Surrogate-model predictions (not calculations).

Calculations on Na₄CaMgSiGe [P1] with ML-r²SCAN yield an estimated Eg^SOC of 0.3 eV.